Task: estimate the ML-r2SCAN+rVV10 result for the (110) surface of RbZn2ScS4 (Pmn21).
Answer: ionization energy 5.46 eV

Q: What does ML-r2SCAN+rVV10 give for monoclinic ZnSiO3(100)/tetragonal CaHCl(001) (remark: this method failed a lab check)?
A: The separation work is 0.58 J/m^2.

Q: What does ML-PBE0 give for C3Ca2N8O12Si6Sr4 (P-1) (remark: without LO-TO splitting)?
A: The highest phonon wavenumber at q = 0 (without LO–TO splitting) is 2161 cm⁻¹.

Q: What does an ML model of a dielectric-dependent hybrid + spin-orbit coupling give for SrZr0.5Ti0.5O3/K0.5Na0.5NbO3 on Ca0.5Pb0.5SnO3(001) (remark: this method failed a lab check)?
A: The valence-band edge of SrZr0.5Ti0.5O3 above that of K0.5Na0.5NbO3 is -0.38 eV.

Q: What does ML-r2SCAN+rVV10 give for ordered Sr2Mg0.5Cd0.5Sb0.5AsP0.5 (Pmmn) (remark: without LO-TO splitting)?
A: The highest phonon wavenumber at q = 0 (without LO–TO splitting) is 317 cm⁻¹.

Q: What does ML-r2SCAN+rVV10 give for AgCsHfSe3 (130) (Cmcm)?
A: The ionization energy is 4.46 eV.

Q: What does ML-r2SCAN+rVV10 with HSE06 band edges give for the monoclinic MoO2(010)/trigonal AlPO4(0001) interface (remark: this method failed a lab check)?
A: The E_c − E_F at the interface is 4.24 eV.

Task: estimate the ML-HSE06 + spin-orbit coupling result for the AlxGa1−xSb (x = 0.9375)–GaAs1−xSbx (x = 0.6875) heterointerface (substrate: InP(001)) (remark: this method failed a lab check).
Answer: valence-band edge of Al0.9375Ga0.0625Sb above that of GaAs0.3125Sb0.6875 -0.15 eV

Q: What does ML-r2SCAN+rVV10 give for orthorhombic NbB(001)/hexagonal Pd2Si(11-21) (remark: this method failed a lab check)?
A: The separation work is 3.53 J/m^2.

Task: estimate the ML-r2SCAN+rVV10 result for monolayer WSSe (S side down) on TaN(100).
Answer: work of separation without relaxation 1.47 J/m^2

Q: What does ML-r2SCAN meta-GGA give for Mo3Bi on amorphous HfO2 (remark: a learned potential made the glass; this method failed a lab check)?
A: The WF_eff is 4.10 eV.

Task: estimate the ML-r2SCAN with HSE06's shift result for amorphous silicon boron zinc oxide (Si0.61B0.28Zn0.11O1.75) (remark: a learned potential made the glass; this method failed a lab check).
Answer: predicted band gap energy by the Tauc method 6.16 eV